| compound | space group | method | highest zone-centre LO frequency [cm⁻¹] |
|---|---|---|---|
| Tb3PdSnS7 | P6_3, No. 173 | ML-r²SCAN | 373 |